Note: every value here is a machine-learned estimate of the named method's result; none was calculated or measured. Some random noise has been added.

Within the estimated HSE06 approximation, the pair dissociation energy (energy needed to split the neutral pair into isolated neutral defects) for a defect pair in SiGe (F-43m) with Re occupying one Si site next to a single Fe atom replacing Si takes the value about 0.54 eV.
The short answer is that the estimated HSE06 pair binding energy (neutral charge states, negative if unbound) for N at an interstitial site and Sb occupying one Ge site in adjacent positions in the Ge (Fd-3m) lattice is 0.9 eV.
For the nearest-neighbour pair of substitutional P on the Si site and the Hf-on-Si substitution in Si (Fd-3m), the neutral binding energy (referenced to the two isolated neutral defects, positive if pairing is favoured) at the estimated HSE06 level of theory is about 1.4 eV.
The estimated HSE06 functional places the pairwise binding energy for a pair of adjacent defects in SiGe, ordered as zinc blende (the real alloy is random) comprising the Ta_i defect and a single Zr interstitial (remark: all defects neutral) at 1.38 eV.
For one Hf atom in an interstitial position directly beside substitutional La on the Ge site in SiGe (F-43m), the neutral-pair binding energy (positive when the pair is more stable than its separate neutral parts) at the estimated HSE06 level of theory is 2.67 eV.
Next is a pair of adjacent defects in germanium comprising Pd at a site normally held by Ge and Mn occupying one Ge site, where estimated HSE06 puts the neutral-pair binding energy at 0.40 eV.
Question: For germanium with the Ti-on-Ge substitution sitting right next to the Ga-on-Ge substitution, what is the binding energy (separated minus paired, all defects neutral) in estimated HSE06? Answer: 0.0 eV.
The short answer is that the estimated HSE06 total vacancy-dopant binding energy for a vacant site bordered by three As and one Bi in substitutional positions in germanium (remark: all defects neutral) is about 6.6 eV.
The table lists the estimated HSE06 binding energy of the added interstitial for a dopant-vacancy complex of composition GaV in silicon after capturing a single Zr interstitial (remark: all defects neutral) as about 3.1 eV.
In this work, the defect-pair binding energy (all species neutral, positive for attraction) for silicon containing a single Cu interstitial and a single H atom replacing Si as nearest neighbours at the estimated HSE06 level is 3.1 eV.
Going by estimated HSE06, the interstitial trapping energy (energy before capture minus energy after, neutral charge states throughout) for interstitial Ta held at a complex of one vacancy and one Be on adjoining lattice sites in Si (Fd-3m) should be 3.1 eV.
For the trapping energy (energy released when the neutral cluster binds one more neutral interstitial) of silicon containing an interstitial Fe atom attached to a monovacancy with one Sn substituted in its first shell, estimated HSE06 yields 2.58 eV.
Estimated pair binding energy (energy of the isolated neutral defects minus that of the neutral pair) for an extra W atom between lattice sites and Ga occupying one Ge site on neighbouring sites in SiGe, ordered as zinc blende (the real alloy is random) (estimated HSE06): 1.10 eV.
Checked the estimated HSE06 pair binding energy for an extra Na atom between lattice sites immediately neighbouring Zn occupying one Ge site in SiGe, ordered as zinc blende (the real alloy is random) (remark: all defects neutral) and got 1.7 eV.
